Neural-network predictions for real and hypothetical materials.

With ML-HSE06+SOC, we obtain for the junction between Ga₀.₆₈₇₅In₀.₃₁₂₅As and Hg₀.₃₁₂₅Zn₀.₆₈₇₅S₀.₉₃₇₅Se₀.₀₆₂₅ (substrate: GaAs(001)) (remark: this method failed a lab check) a valence band offset E_v(In₀.₃₁₂₅Ga₀.₆₈₇₅As) − E_v(Hg₀.₃₁₂₅Zn₀.₆₈₇₅S₀.₉₃₇₅Se₀.₀₆₂₅) of 1.14 eV.

With ML-DFT (r2SCAN), we obtain for Y2NiIr9 [P4/mmm] a free-carrier plasma frequency of 3.96 eV.